Estimates for ideal, clean interfaces

- cubic LaS (100) on top of hexagonal MoSe₂ (0001): surrogate r2SCAN+rVV10 (remark: this method failed a lab check: work of separation) work of separation W_sep 0.84 J/m^2
- I-42d CuAlS2(110) on F-43m AlP(110): surrogate r2SCAN+rVV10 work of separation W_sep 1.78 J/m^2
- tetragonal NbTe₄ (100) on top of monoclinic TaAs₂ (201̄): surrogate r2SCAN+rVV10 work of separation W_sep 0.65 J/m^2
- hexagonal NbN (101̄0) on top of orthorhombic PbZrO₃ (001): surrogate r2SCAN+rVV10 (remark: this method failed a lab check: work of separation) work of separation W_sep 1.85 J/m^2
- Cd(0001) on TaN(001) (rock salt structure): surrogate r2SCAN+rVV10 (remark: this method has passed no lab check, and failed one on pairs that react) work of separation W_sep 1.23 J/m^2
- hexagonal MnSb (101̄0) on top of perovskite LaLuO₃ (100): surrogate r2SCAN+rVV10 (remark: this method failed a lab check: work of separation) work of separation W_sep 1.23 J/m^2
- Pa-3 ZnSe2(100) on P42/mnm MgF2(110): surrogate r2SCAN+rVV10 work of separation W_sep 0.39 J/m^2
- Cmcm BaZnOS(110) on Fm-3m HgF2(111): surrogate r2SCAN+rVV10 work of separation W_sep 1.44 J/m^2
- cubic ZrB₁₂ (100) on top of cubic ScSe (100): surrogate r2SCAN+rVV10 work of separation W_sep 2.16 J/m^2
- tetragonal BaNb₄O₆ (001) on top of tetragonal Pd₄Se (001): surrogate r2SCAN+rVV10 work of separation W_sep 1.73 J/m^2
- SiO₂ (101) (I4̄2d) on top of rhombohedral BaGeF₆ (112̄0): surrogate r2SCAN+rVV10 work of separation W_sep 1.05 J/m^2
- cubic LuRh₂ (111) on top of rhombohedral Y₂C (0001): surrogate r2SCAN+rVV10 work of separation W_sep 3.66 J/m^2
- tetragonal NbP (101) on top of orthorhombic Nb₂B₃ (010): surrogate r2SCAN+rVV10 work of separation W_sep 3.79 J/m^2
- hexagonal Pt₂B (0001) on top of orthorhombic BaSi₂O₅ (100): surrogate r2SCAN+rVV10 (remark: this method failed a lab check: work of separation) work of separation W_sep 0.45 J/m^2
- Ni (111)/Ti-terminated Ti₅Si₃ (0001) (Mn5Si3 type): surrogate r2SCAN+rVV10 (remark: this method has passed no lab check, and failed one on pairs that react) work of separation W_sep 3.79 J/m^2
- Ni (001)/TiC (110) (rock salt type): surrogate r2SCAN+rVV10 (remark: this method has passed no lab check, and failed one on pairs that react) work of separation W_sep 4.98 J/m^2
- orthorhombic AlInN₂ (100) [wurtzite (11-20)] on top of tetragonal SrO₂ (001): surrogate r2SCAN+rVV10 work of separation W_sep 1.05 J/m^2
- γ′-Cu₃Al (100) on top of hexagonal Nb₅N₆ (101̄2): surrogate r2SCAN+rVV10 work of separation W_sep 2.06 J/m^2
- monoclinic NbSb₂ (001) on top of trigonal SrSb₂O₆ (101̄1): surrogate r2SCAN+rVV10 (remark: this method failed a lab check: work of separation) work of separation W_sep 2.68 J/m^2
- Pm-3m SrTl(110) on Pm-3m SrMg(111): surrogate r2SCAN+rVV10 work of separation W_sep 1.14 J/m^2
- P63/mmc MnSb(10-10) on P41212 SiO2(100): surrogate r2SCAN+rVV10 (remark: this method failed a lab check: work of separation) work of separation W_sep 1.54 J/m^2
- TiSi₂ (010) (Cmcm) on top of cubic NaF (100): surrogate r2SCAN+rVV10 (remark: this method failed a lab check: work of separation) work of separation W_sep 0.57 J/m^2
- perovskite CaSnO₃ (010) on top of rhombohedral LiCoO₂ (101̄4): surrogate r2SCAN+rVV10 work of separation W_sep 2.2 J/m^2
- Pmmn TaNi3(010) on Cmc21 Mg2PN3(100): surrogate r2SCAN+rVV10 (remark: this method failed a lab check: work of separation) work of separation W_sep 2.31 J/m^2
- cubic SrPd₂ (111) on top of hexagonal K₃P (101̄0): surrogate r2SCAN+rVV10 (remark: this method failed a lab check: work of separation) work of separation W_sep 1.08 J/m^2
- α-Ga (111) on top of β-ThCl₄ (101): surrogate r2SCAN+rVV10 (remark: this method failed a lab check: work of separation) work of separation W_sep 0.35 J/m^2
- C2/m Al2O3(100) on P-4m2 AlInAs2(112) [zincblende (110)]: surrogate r2SCAN+rVV10 work of separation W_sep 0.38 J/m^2
- cubic AcH₂ (111) on top of fcc Cu (110): surrogate r2SCAN+rVV10 work of separation W_sep 2.17 J/m^2
- Al (111)/Ga-terminated Ti₂GaC (0001) (211 MAX type): surrogate r2SCAN+rVV10 (remark: this method has passed no lab check, and failed one on pairs that react) work of separation W_sep 2.12 J/m^2
- cubic HfC (100) on top of cubic RbBr (100): surrogate r2SCAN+rVV10 (remark: this method failed a lab check: work of separation) work of separation W_sep 0.32 J/m^2
- P6/mmm NbAu2(11-20) on Im-3m Na(100): surrogate r2SCAN+rVV10 work of separation W_sep 1.62 J/m^2
- Pnma PtSi(100) on I-42m Cu2CdSnTe4(101): surrogate r2SCAN+rVV10 (remark: this method failed a lab check: work of separation) work of separation W_sep 1.42 J/m^2